compound & space group & theory & elastic constant (C12) [GPa] \\
\hline
Sm2FeCo3Ge7Rh & P-4m2 & ML-DFT-r2SCAN & 78 \\